{"formula": "orthorhombic FeRhIn", "sg": "Cmcm", "xc": "ML-r2SCAN meta-GGA", "reflectivity at 450 nm [%]": 49.7}
{"formula": "orthorhombic Sr2RhPtSn4", "sg": "Amm2", "xc": "ML-r2SCAN meta-GGA", "reflectivity at 450 nm [%]": 45.2}
{"formula": "tetragonal Mg2PtRh", "sg": "P4/mmm", "xc": "ML-r2SCAN meta-GGA", "reflectivity at 450 nm [%]": 58.7}
{"formula": "tetragonal TiNb2Pt", "sg": "P4_2/mmc", "xc": "ML-r2SCAN meta-GGA", "reflectivity at 450 nm [%]": 63.5}
{"formula": "orthorhombic YIn4Pd", "sg": "Pmma", "xc": "ML-r2SCAN meta-GGA", "reflectivity at 450 nm [%]": 65.2}
{"formula": "tetragonal MoCrB2", "sg": "I4_1md", "xc": "ML-r2SCAN meta-GGA", "reflectivity at 450 nm [%]": 51.3}
{"formula": "Ba3Ni4Al7", "sg": "C2/m", "xc": "ML-r2SCAN meta-GGA", "reflectivity at 450 nm [%]": 48.3}
{"formula": "tetragonal ScInCu4Ga2", "sg": "P4/mmm", "xc": "ML-r2SCAN meta-GGA", "reflectivity at 450 nm [%]": 55.1}
{"formula": "ScFe2Ge", "sg": "P4/mmm", "xc": "ML-r2SCAN meta-GGA", "reflectivity at 450 nm [%]": 49.7}
{"formula": "trigonal Ba2NiPt3In2", "sg": "P3m1", "xc": "ML-r2SCAN meta-GGA", "reflectivity at 450 nm [%]": 44.1}
{"formula": "Mn2Pd", "sg": "C2/m", "xc": "ML-r2SCAN meta-GGA", "reflectivity at 450 nm [%]": 53.2}
{"formula": "monoclinic CuAu2MgTe4", "sg": "C2/m", "xc": "ML-r2SCAN+rVV10", "reflectivity at 450 nm [%]": 29.3}